These calculated values have been blurred a little, so none is exact

cuprite Cu2O, Mg interstitial, q = +2 by approximate r2SCAN (remark: The lowest form's or the saddle's largest moves, in the smaller cell and then in HSE06, add up to over 0.8 Å, so HSE06's value is less sure) => kinetic barrier to long-range diffusion (in all three dimensions) 0.4 eV
Si3N4, O(i) in the -2 charge state, β-phase by approximate HSE06 => migration barrier (along [0 0 1]) 1.08 eV
Au (space group Fm-3m), Nb_Au–V_Au pair, fcc by approximate r2SCAN => diffusion barrier (in all three dimensions) 1.93 eV
WSe2, Zr interstitial, q = +2, bulk 2H, unpaired electrons: 2 by approximate r2SCAN (remark: r2SCAN's barrier changed by -0.15 eV from the smaller supercell to the larger, so it may not be converged in the cell's size) => activation energy for migration (within the (0 0 1) plane) 0.65 eV
Si2N2O (space group Cmc21), F_N–V_N complex in the +3 charge state, orthorhombic by approximate r2SCAN (remark: r2SCAN's barrier changed by -0.31 eV from the smaller supercell to the larger, so it may not be converged in the cell's size; The guest and the vacancy have formal charges of one sign, so they may repel, and be kept together only by the definition; At the highest saddle the closed shell isn't the lowest electronic state) => migration enthalpy (along [0 1 0]) 4.01 eV
BN (space group F-43m), Pd migration by the interstitial mechanism, zinc-blende, charge +2, unpaired electrons: 2 by approximate r2SCAN (remark: If the spin changes on the way, to 0 unpaired electrons, the barrier in r2SCAN could be as low as 2.29 eV; In HSE06 the form with 0 unpaired electrons is 0.10 eV lower, and its own barrier is 2.36 eV) => rate-limiting migration barrier (in all three dimensions) 2.65 eV
HfZrO4 (space group Pc), He in interstitial configuration in the 0 charge state, ordered ferroelectric by approximate HSE06 => energy barrier for diffusion (excluding formation) (within the (0 1 0) plane) 1.71 eV
ZnTe, interstitial In atoms with charge +3, zinc-blende by approximate r2SCAN (remark: In r2SCAN a form with the displaced host atom further from the guest, or the host further rearranged, lies up to 0.9 eV below the lowest compact form) => migration barrier (in all three dimensions) 1.31 eV
MoS2, interstitial Ru [0], bulk 2H by approximate r2SCAN (remark: At the highest saddle the closed shell isn't the lowest electronic state; If the spin changes on the way, to 2 unpaired electrons, the barrier in r2SCAN could be as low as 0.87 eV; If the spin changes on the way, to 2 unpaired electrons, the barrier in HSE06 could be as low as 0.78 eV) => long-range migration barrier (within the (0 0 1) plane) 1.57 eV
Si (space group Fd-3m), Zn migration by the interstitial mechanism, diamond-cubic, charge +2 by approximate r2SCAN => rate-limiting migration barrier (in all three dimensions) 0.84 eV
In2O3 (space group Ia-3), Ru migration by the interstitial mechanism, bixbyite, charge +4, unpaired electrons: 2 by approximate r2SCAN (remark: The lowest form's or the saddle's largest moves, in the smaller cell and then in HSE06, add up to over 0.8 Å, so HSE06's value is less sure) => rate-limiting migration barrier (in all three dimensions) 1.68 eV
CaF2 (space group Fm-3m), Cr migration by the interstitial mechanism, fluorite-type, charge +3, unpaired electrons: 3 by approximate r2SCAN => long-range migration barrier (in all three dimensions) 2.42 eV
Co, Cu_Co–V_Co complex, hcp by approximate r2SCAN => migration enthalpy (in all three dimensions) 0.7 eV
TiSi2, Re_Ti with a neighbouring V_Ti, C54 by approximate r2SCAN (remark: In r2SCAN the search met a form with two or more host atoms on other elements' sites, 1.6 eV under the path's top) => migration energy (in all three dimensions) 4.57 eV
ZnS (space group F-43m), K_int with charge +1, zinc-blende by approximate HSE06 (remark: The lowest form's or the saddle's largest moves, in the smaller cell and then in HSE06, add up to over 0.8 Å, so HSE06's value is less sure) => migration energy (in all three dimensions) 0.73 eV
TiO2 (space group P42/mnm), Cr_i, q = +3, rutile, unpaired electrons: 3 by approximate r2SCAN (remark: By the program's test, r2SCAN's top is a crossing of two electronic states, and not a smooth saddle) => migration barrier (along [0 0 1]) 1.21 eV
SnO2 (space group P42/mnm), interstitial Zn diffusion, rutile, charge +2 by approximate r2SCAN (remark: The lowest form's or the saddle's largest moves, in the smaller cell and then in HSE06, add up to over 0.8 Å, so HSE06's value is less sure) => migration enthalpy (along [0 0 1]) 0.18 eV
BeO (space group P63mc), Be-site Sc with an adjacent Be vacancy [-1], wurtzite by approximate r2SCAN => long-range migration barrier (within the (0 0 1) plane) 2.61 eV
HfSiO4, -1 state of mobile interstitial Br, zircon-type by approximate r2SCAN (remark: In r2SCAN a form with the displaced host atom further from the guest, or the host further rearranged, lies up to 1.1 eV below the lowest compact form) => diffusion barrier (along [0 0 1]) 0.35 eV
zinc-blende GaP, Sb atom at an interstitial site with charge +1 by approximate r2SCAN => energy barrier for diffusion (excluding formation) (in all three dimensions) 1.59 eV
Ru (space group P63/mmc), In migration by the vacancy mechanism, hcp, on Ru's site, paired with a vacancy of Ru by approximate r2SCAN => kinetic barrier to long-range diffusion (in all three dimensions) 2.32 eV
tetragonal tin monoxide (space group P4/nmm), vanadium diffusing interstitially, q = +3 by approximate hybrid DFT (HSE06) (remark: The search reached its limit of time before it had tried every likely hop, so a lower path is likelier than usual; r2SCAN's barrier changed by +0.93 eV from the smaller supercell to the larger, so it may not be converged in the cell's size; The lowest form's or the saddle's largest moves, in the smaller cell and then in HSE06, add up to over 0.8 Å, so HSE06's value is less sure) => Em in the (0 0 1) plane 1.9 eV
zinc-blende AlAs, Se(As) diffusing via V(As) with charge +2 by approximate HSE06 (remark: The guest and the vacancy have formal charges of one sign, so they may repel, and be kept together only by the definition) => diffusion barrier (in all three dimensions) 2.42 eV
MgO (space group Fm-3m), vacancy-mediated Cl diffusion, rock-salt, on O's site, paired with a vacancy of O, charge +1 by approximate r2SCAN (remark: At the highest saddle the closed shell isn't the lowest electronic state) => rate-limiting migration barrier (in all three dimensions) 4.92 eV
GaAs, K on interstitial sites, q = +1, zinc-blende by approximate r2SCAN => kinetic barrier to long-range diffusion (in all three dimensions) 1.21 eV
orthorhombic YF3, diffusing Al interstitials in the +3 charge state by approximate r2SCAN => diffusion barrier (along [0 1 0]) 2.26 eV
HfO2 (space group P21/c), migration of interstitial Sn, monoclinic, charge 0 by approximate r2SCAN => energy barrier for diffusion (excluding formation) (along [1 0 1]) 2.61 eV
AlN (space group P63mc), La migration by the vacancy mechanism, wurtzite, on Al's site, paired with a vacancy of Al, charge -3 by approximate r2SCAN => rate-limiting migration barrier (within the (0 0 1) plane) 3.31 eV
ZrN (space group Fm-3m), O_N-V_N pair, rock-salt by approximate r2SCAN => energy barrier for diffusion (excluding formation) (in all three dimensions) 3.19 eV
YOF, +1 state of Li interstitial, rhombohedral by approximate r2SCAN (remark: The lowest form's or the saddle's largest moves, in the smaller cell and then in HSE06, add up to over 0.8 Å, so HSE06's value is less sure) => migration enthalpy (within the (0 0 1) plane) 2.14 eV
Mo, diffusing B interstitials, bcc by approximate r2SCAN => activation energy for migration (in all three dimensions) 1.66 eV
ZrO2 (space group P21/c), Co on interstitial sites, q = +3, monoclinic, unpaired electrons: 2 by approximate r2SCAN (remark: If the spin changes on the way, to 4 unpaired electrons, the barrier in r2SCAN could be as low as 2.93 eV) => hopping barrier for long-range diffusion (within the (1 0 0) plane) 3.14 eV